Estimates for ideal, clean interfaces

tetragonal Nb$_4$O$_5$(201) deposited on tetragonal Sn(100); surrogate r2SCAN+rVV10; interface separation energy 1.32 J m⁻²
hexagonal Ti(10-10) deposited on cementite-type Cr$_3$C(010); surrogate r2SCAN+rVV10; interface separation energy 5.8 J m⁻²
orthorhombic ScGe(111) deposited on hexagonal Nb$_2$AlC(0001); surrogate r2SCAN+rVV10; interface separation energy 3.64 J m⁻²
cubic LuMg(100) deposited on A15 Nb$_3$Te(111); surrogate r2SCAN+rVV10; interface separation energy 3.1 J m⁻²
P63/mmc Cd(10-10) on Fd-3m YPt2(110); surrogate r2SCAN+rVV10; interface separation energy 2.57 J m⁻²
rhombohedral HgIn(10-14) deposited on monoclinic V$_2$O$_5$(001); surrogate r2SCAN+rVV10 (remark: this method failed a lab check: work of separation); interface separation energy 1.04 J m⁻²
TiSi$_2$(111) (Fddd) deposited on cubic Sc$_3$InN(100); surrogate r2SCAN+rVV10; interface separation energy 2.48 J m⁻²
P-6m2 ZrTe(10-10) on R-3m KTbS2(10-11); surrogate r2SCAN+rVV10 (remark: this method failed a lab check: work of separation); interface separation energy 0.22 J m⁻²
trigonal GeO$_2$(01-11) deposited on orthorhombic Cd$_2$GeAs$_4$(001); surrogate r2SCAN+rVV10; interface separation energy 1.48 J m⁻²
C-ended antiperovskite-structured Ti$_3$AlC(001) with a Pd(001) overlayer; surrogate r2SCAN+rVV10 (remark: this method has passed no lab check, and failed one on pairs that react); work of interfacial separation per unit area 4.08 J m⁻²
cubic BaSnO$_3$(100) deposited on cubic InP(110); surrogate r2SCAN+rVV10; interface separation energy 1.07 J m⁻²
Pm-3m TbZn(100) on Fm-3m PbSe(100); surrogate r2SCAN+rVV10 (remark: this method failed a lab check: work of separation); interface separation energy 2.12 J m⁻²
cubic ZnSe(110) deposited on orthorhombic ZrGeTe$_4$(010); surrogate r2SCAN+rVV10; interface separation energy 0.29 J m⁻²
cubic FeCo(110) deposited on cubic BAs(110); surrogate r2SCAN+rVV10 (remark: this method failed a lab check: work of separation); interface separation energy 2.99 J m⁻²
cubic CaTe(100) deposited on monoclinic Ba$_2$Bi$_2$O$_5$(100); surrogate r2SCAN+rVV10; interface separation energy 0.57 J m⁻²
bcc Nb(111) deposited on tetragonal CuGaS$_2$(103); surrogate r2SCAN+rVV10 (remark: this method failed a lab check: work of separation); interface separation energy 3.2 J m⁻²
monoclinic NbTe$_2$(20-1) deposited on tetragonal SnO(001); surrogate r2SCAN+rVV10 (remark: this method failed a lab check: work of separation); interface separation energy 0.29 J m⁻²
antifluorite-structured Li$_2$O(110) with a Na(110) overlayer; surrogate r2SCAN+rVV10 (remark: this method failed a lab check: a work of adhesion's change between two substrates); work of interfacial separation per unit area 0.4 J m⁻²
hexagonal Nb$_3$Se$_4$(10-10) deposited on rhombohedral Pt$_3$Te$_4$(0001); surrogate r2SCAN+rVV10; interface separation energy 0.97 J m⁻²
orthorhombic PtSi(011) deposited on orthorhombic PbZrO$_3$(011); surrogate r2SCAN+rVV10 (remark: this method failed a lab check: work of separation); interface separation energy 1.45 J m⁻²
Zn(0001) on TiO2(001) (brookite structure); surrogate r2SCAN+rVV10 (remark: this method failed a lab check: a work of adhesion's change between two substrates); work of interfacial separation per unit area 0.68 J m⁻²
I4/mmm VNi3(001) on I41/amd TiO2(112); surrogate r2SCAN+rVV10 (remark: this method failed a lab check: work of separation); interface separation energy 1.86 J m⁻²
orthorhombic Ru$_2$Si(010) deposited on orthorhombic YFeO$_3$(100); surrogate r2SCAN+rVV10 (remark: this method failed a lab check: work of separation); interface separation energy 2.12 J m⁻²
P4/mmm CuAu(110) on P6/mmm ZrB2(11-20); surrogate r2SCAN+rVV10; interface separation energy 3.29 J m⁻²